* GaInP2 (space group I-42d, tetragonal), phosphorus interstitial: ML-r²SCAN with HSE06 band edges (remark: further charges may be stable) (+1/0) charge transition level above the VBM 0.94 eV